{"formula": "Mg8Ga2Si", "sg": "C2/m, No. 12", "xc": "ML-DFT (r2SCAN)", "bulk modulus [GPa]": 48}